Estimates, from a fitted model

Columns: ML-estimated formation energy [eV/atom]; ML-estimated average volume per atom [Å³ per atom]
RbPSe2: -0.68 31
GeO: -1.4 15.0
AlGe2Br11: -0.9 34
CoGe₂: -0.14 14.4
GdCo₀.₉Mn₀.₁O₂.₉₆₈: -2.6 10.7
CaS2O7: -2.0 15.4
Fe₂CuS₄: -0.53 16.4
Rb2ZnF4: -2.9 17.0
SrKAs (space group #62): -1.0 33
NiH₂S₂: -0.33 13.1
HfNiF₆: -3.3 14.5
PdSmK₅Cl₁₀: -2.0 29
Ti₂Li₁₀BaGeO₁₂: -2.6 10.4
W₃H₂S₁₀: -0.37 22
Cu₂TeF₁₀: -2.0 13.7
Cs3PrBr6 (space group Fm-3m): -2.2 44
ReKS₄: -0.67 26
WAg₃NO₃: -0.79 15.0
Eu0.1Ba0.9Te: -2.0 41
MnFe₂: -0.02 12.1
Zn0.09K2.91O4: -1.2 18.2
GaSr₄Ge₂ClO₉: -2.7 15.9
Hf₀.₀₆Zr₀.₉₄Br₂.₈₇: -1.6 31
Sn₈HgBi₄Te₁₅: -0.28 32
Sn₃Mn: -0.06 22
CuAsO₅.₄B₀.₁H₄ (space group #2): -1.2 9.7
Zr₀.₈₂Cd₀.₁₈O₂: -3.4 12.0
Zr2.86N2.6O1.4: -2.5 12.3
DySI (space group #14): -2.0 32
Pr₅SCl₃O₅: -3.5 18.7
BiSCl₀.₉₆I₀.₀₄: -0.69 26
Pt₂La₂O₇: -2.2 13.2